However they are worded, all statements below give machine-learned estimates of the named method's results, not calculations or measurements. Some random noise has been added.

The entry for an interstitial Sc atom at the buried interface of Pt2Si-covered Si(111) (remark: an idealized interface) records the ML-predicted r2SCAN bulk-to-interface segregation energy as -2.5 eV.
ML-predicted r2SCAN puts the interfacial segregation energy for Sb on the Si sublattice at the interface that Si(001) forms with amorphous Sn0.6Zn0.4O1.6 (remark: an idealized interface; a learned potential made the glass) at about -0.95 eV.
In the ML-predicted r2SCAN description of an extra Cl atom between lattice sites where Mo meets Si(110) (remark: an idealized interface), the best-site segregation energy (interface minus semiconductor interior) is -1.7 eV.
Density functional theory with ML-predicted r2SCAN puts the solute segregation energy (energy with the dopant at its preferred interface site less that with it in the semiconductor) for the F interstitial sitting between the AuAl2 film and the Si(001) surface (remark: an idealized interface) at -1.54 eV.
According to ML-predicted r2SCAN, the dopant segregation energy for substitutional In on the Si site at the interface of Si(001) with an overlayer of amorphous Y0.8Al0.2O1.5 (remark: an idealized interface; a learned potential made the glass) equals -0.20 eV.
If you need the interfacial segregation energy (energy at the preferred interface site, taking the semiconductor interior as zero) for the Cu_i defect at the junction of IrO2 and Si(111) (remark: an idealized interface), ML-predicted r2SCAN gives -1.3 eV.
Based on ML-predicted r2SCAN, the segregation energy (best interface site versus semiconductor bulk, negative values favour pile-up) for a single Te atom replacing Si at the buried interface of amorphous Dy2O3-covered SiGe(001) (remark: an idealized interface; a learned potential made the glass) is estimated at -2.1 eV.
For a single Hf interstitial at the junction of TiPdGe and Si(001) (remark: an idealized interface), we find the ML-predicted r2SCAN segregation energy (best interface site versus semiconductor bulk, negative values favour pile-up) to be -1.48 eV.
We consider WB2 (relaxed from COD 1510852) on Si(111) with substitutional Al on the Si site at the interface (remark: an idealized interface), for which the ML-predicted r2SCAN solute segregation energy (energy with the dopant at its preferred interface site less that with it in the semiconductor) is -1.8 eV.
For the N_Si substitutional defect at the plane of contact between Sb and SiGe(110) (remark: an idealized interface), the dopant segregation energy expected from ML-predicted r2SCAN is -1.4 eV.
Within ML-predicted r2SCAN, the interfacial segregation energy for an interstitial Cl atom at the plane of contact between Co (hcp) and Ge(110) (remark: an idealized interface) comes to -2.4 eV.
The ML-predicted r2SCAN value of the best-site segregation energy for Be on Ge(111) with N at an interstitial site at the interface (remark: an idealized interface) is -2.4 eV.
The ML-predicted r2SCAN value of the best-site segregation energy (interface minus semiconductor interior) for one Zn atom in an interstitial position at the YRh5/Ge(111) interface (remark: an idealized interface) is -1.9 eV.
Modelling the F_i defect located at the SiGe(001)/Mo2C boundary (remark: an idealized interface) with ML-predicted r2SCAN, one finds that the minimum segregation energy (interface minus semiconductor interior, at the most favourable site) is -0.9 eV.
